Surrogate-model predictions

Fm-3m ThP(100) on Pnnm NiSb2(101)
functional: ML-estimated r²SCAN+rVV10
work of separation (WoS): 1.4 J/m2

Fm-3m Ni(100) on Ibam Ba2ZnSb2(110)
functional: ML-estimated r²SCAN+rVV10
remark: this method failed a lab check: work of separation
work of separation (WoS): 1.35 J/m2

C2/m MgV2O6(10-1) on F-43m GaP(110)
functional: ML-estimated r²SCAN+rVV10
work of separation (WoS): 0.36 J/m2

orthorhombic BaPd (010) on a hexagonal NbB2 (0001) substrate
functional: ML-estimated r²SCAN+rVV10
work of separation (WoS): 1.78 J/m2

orthorhombic V6Si5 (110) on a rhombohedral PdCoO2 (0001) substrate
functional: ML-estimated r²SCAN+rVV10
work of separation (WoS): 5.19 J/m2

Fm-3m NaCl(100) on Pnnm InS(100)
functional: ML-estimated r²SCAN+rVV10
work of separation (WoS): 0.23 J/m2

rock-salt TmN (100) on a trigonal CaMg2Bi2 (0001) substrate
functional: ML-estimated r²SCAN+rVV10
work of separation (WoS): 0.97 J/m2

cubic TaN (100) on a monoclinic Ag2SiS3 (001) substrate
functional: ML-estimated r²SCAN+rVV10
remark: this method failed a lab check: work of separation
work of separation (WoS): 0.81 J/m2

cubic Sc3InN (110) on a chalcopyrite AgAlTe2 (101) substrate
functional: ML-estimated r²SCAN+rVV10
remark: this method failed a lab check: work of separation
work of separation (WoS): 1.83 J/m2

α-W (110) on a scheelite-type SrZnF4 (112) substrate
functional: ML-estimated r²SCAN+rVV10
remark: this method failed a lab check: work of separation
work of separation (WoS): 1.14 J/m2

L21 Co2FeAl (111) on a SiC (111)B (F-43m) substrate
functional: ML-estimated r²SCAN+rVV10
remark: this method failed a lab check: work of separation
work of separation (WoS): 3.95 J/m2

cubic ScSe (100) on a bcc Cs (100) substrate
functional: ML-estimated r²SCAN+rVV10
work of separation (WoS): 0.38 J/m2

hexagonal TaB2 (10-11) on a hexagonal V2AlC (0001) substrate
functional: ML-estimated r²SCAN+rVV10
work of separation (WoS): 4.69 J/m2

cubic Na2Se (110) on a cubic Tl2PtCl6 (110) substrate
functional: ML-estimated r²SCAN+rVV10
work of separation (WoS): 0.41 J/m2

orthorhombic NiSi (001) on a cubic LuPd (100) substrate
functional: ML-estimated r²SCAN+rVV10
work of separation (WoS): 3.52 J/m2

tetragonal TiSb2 (110) on a cubic CoSi2 (111) substrate
functional: ML-estimated r²SCAN+rVV10
work of separation (WoS): 2.03 J/m2

cubic Fe4N (100) on an orthorhombic Ti6Ge5 (010) substrate
functional: ML-estimated r²SCAN+rVV10
work of separation (WoS): 4.3 J/m2

monoclinic HfZrO4 (001) [ferroelectric hafnia (100)] on a monoclinic HfSe3 (001) substrate
functional: ML-estimated r²SCAN+rVV10
work of separation (WoS): 0.45 J/m2

hexagonal NbN (10-12) on a tetragonal Mo3B2 (110) substrate
functional: ML-estimated r²SCAN+rVV10
work of separation (WoS): 4.71 J/m2

tetragonal Nb3Si (100) on a monoclinic Ta2Te3 (20-1) substrate
functional: ML-estimated r²SCAN+rVV10
work of separation (WoS): 1.45 J/m2

A15 Nb3Au (110) on a monoclinic Pd7Se2 (10-1) substrate
functional: ML-estimated r²SCAN+rVV10
work of separation (WoS): 4.47 J/m2

cubic VH2 (111) on an orthorhombic SrZnO2 (001) substrate
functional: ML-estimated r²SCAN+rVV10
remark: this method failed a lab check: work of separation
work of separation (WoS): 1.27 J/m2

tetragonal Sn (101) on a hexagonal ScB2 (11-20) substrate
functional: ML-estimated r²SCAN+rVV10
work of separation (WoS): 2.33 J/m2

hexagonal Pt2Ge (10-10) on a trigonal CaMg2N2 (10-11) substrate
functional: ML-estimated r²SCAN+rVV10
remark: this method failed a lab check: work of separation
work of separation (WoS): 1.76 J/m2

fcc Rh (100) on a tetragonal CsAuCl3 (001) substrate
functional: ML-estimated r²SCAN+rVV10
remark: this method failed a lab check: work of separation
work of separation (WoS): 0.45 J/m2

cubic NbC (100) on a hexagonal Nb2AlC (0001) substrate
functional: ML-estimated r²SCAN+rVV10
work of separation (WoS): 4.21 J/m2

hexagonal V2AlC (0001) on a monoclinic MoO2 (10-1) substrate
functional: ML-estimated r²SCAN+rVV10
work of separation (WoS): 4.66 J/m2

hexagonal Ta4AlC3 (0001) on a cubic LaRh2 (100) substrate
functional: ML-estimated r²SCAN+rVV10
work of separation (WoS): 4.15 J/m2

hexagonal Tm (0001) on a trigonal BaMg2As2 (0001) substrate
functional: ML-estimated r²SCAN+rVV10
remark: this method failed a lab check: work of separation
work of separation (WoS): 1.62 J/m2

α-W (110) on a cubic Rb2Se (110) substrate
functional: ML-estimated r²SCAN+rVV10
remark: this method failed a lab check: work of separation
work of separation (WoS): 1.06 J/m2

hexagonal TaSi2 (10-11) on a rhombohedral FeBO3 (0001) substrate
functional: ML-estimated r²SCAN+rVV10
remark: this method failed a lab check: work of separation
work of separation (WoS): 1.72 J/m2

α-Ti3AlC2 (0001) on a corundum-type Mg4Nb2O9 (0001) substrate
functional: ML-estimated r²SCAN+rVV10
remark: this method failed a lab check: work of separation
work of separation (WoS): 3.03 J/m2